Machine-learning estimates, not calculations

surrogate HSE06 gives a Mn_i interstitial beside an Al_Si substitution in silicon a defect-pair binding energy for Al_Si(-1) + Mn_i(+1) → Al_Si–Mn_i(0) of 0.73 eV.